crystal  symmetry  functional  largest principal plasma frequency [eV]
Ba2CuAu3Fe4  P-4m2  ML-r²SCAN+rVV10  3.24
Sr3Fe2Ga  P4/mmm  ML-r2SCAN  2.90
V3IBr7  P3m1  ML-r²SCAN+U+rVV10  0.44
Ni3Sb2  R-3m  ML-r2SCAN  5.15
Sr2Zn2GeSi  P-6m2  ML-r2SCAN  1.96
Zr4FeCu3  Pmm2  ML-r2SCAN  2.90
ScRuCuSi2  I-4m2  ML-r2SCAN  4.45
MnNb5Ni2  Pbam  ML-r2SCAN  3.28